| Formula | Symmetry | Theory | Predicted E<sub>g</sub> [eV] |
|---|---|---|---|
| Ba<sub>2</sub>Mg<sub>2</sub>Be<sub>2</sub>B<sub>3</sub>As<sub>4</sub>N<sub>3</sub> | No. 150 | ML-r²SCAN | 1.08 |
| Al<sub>2</sub>Zr<sub>3</sub>N<sub>4</sub> | No. 175 | ML-r²SCAN | 0.00 |
| La<sub>2</sub>NbFe<sub>2</sub>Pd<sub>2</sub>Ru | No. 160 | ML-r²SCAN | 0.00 |
| Zr2Sc9V6Bi5 | C2/m | ML-r²SCAN | 0.00 |
| K<sub>2</sub>PtSe<sub>2</sub> | No. 10 | ML-r2SCAN+rVV10 | 1.23 |
| BI<sub>3</sub> | No. 174 | ML-r2SCAN+rVV10 | 2.81 |
| Cs<sub>3</sub>LiCu<sub>2</sub>F<sub>9</sub> | No. 164 | ML-r²SCAN | 0.00 |
| NbCr<sub>5</sub>Si<sub>2</sub> | No. 115 | ML-r²SCAN | 0.00 |
| RuTeBr<sub>6</sub> | No. 1 | ML-r2SCAN+rVV10 | 1.16 |
| LiY<sub>6</sub>S<sub>8</sub> | No. 225 | ML-r²SCAN | 0.00 |
| Ba<sub>5</sub>Sr<sub>5</sub>Mn<sub>3</sub>Tc<sub>3</sub>O<sub>24</sub> | No. 25 | ML-r²SCAN | 0.00 |
| Sr3B2 | R-3 | ML-r²SCAN | 0.00 |
| Lu<sub>4</sub>Ru<sub>7</sub>Ge<sub>6</sub> | No. 229 | ML-r²SCAN | 0.00 |
| NbIBr<sub>2</sub>Cl | No. 12 | ML-r2SCAN+rVV10 | 1.03 |
| LaNb<sub>2</sub>Al<sub>2</sub> | No. 139 | ML-r²SCAN | 0.00 |
| Pb<sub>3</sub>Cd<sub>3</sub>(TeO<sub>6</sub>)(PO<sub>4</sub>)<sub>2</sub> | No. 150 | ML-r²SCAN | 3.26 |
| NaLiHfF<sub>6</sub> | No. 15 | ML-r²SCAN | 7.71 |
| La2PdZn3 | Fmmm | ML-r²SCAN | 0.00 |
| LaFe<sub>2</sub>Ge | No. 51 | ML-r²SCAN | 0.00 |
| VPd<sub>4</sub>Au | No. 47 | ML-r²SCAN | 0.00 |
| TiTaWAl | No. 99 | ML-r²SCAN | 0.00 |
| YFe<sub>3</sub>O<sub>6</sub> | No. 15 | ML-r²SCAN | 1.30 |
| K<sub>2</sub>HgGeTe<sub>4</sub> | No. 121 | ML-r²SCAN | 0.60 |
| Cs<sub>3</sub>Rb<sub>3</sub>P<sub>4</sub>Se<sub>6</sub>S<sub>6</sub> | No. 15 | ML-r2SCAN+rVV10 | 2.17 |
| Nb2BeSi2 | P4/mbm | ML-r²SCAN | 0.00 |
| Ra<sub>2</sub>ZnBi<sub>2</sub> | No. 72 | ML-r2SCAN+rVV10 | 0.32 |
| GaTaN2 | P63/mmc | ML-r²SCAN | 0.09 |
| Ta<sub>10</sub>Nb<sub>3</sub> | No. 2 | ML-r²SCAN | 0.00 |
| Pu<sub>15</sub>Al<sub>2</sub>ZnIr<sub>11</sub> | No. 71 | ML-r²SCAN | 0.00 |
| Pb<sub>2</sub>TcO<sub>4</sub> | No. 55 | ML-r²SCAN | 0.99 |
| Mg5Co2Ge2 | Cmce | ML-r²SCAN | 0.00 |
| Mn<sub>4</sub>In<sub>2</sub>CN | No. 164 | ML-r²SCAN | 0.00 |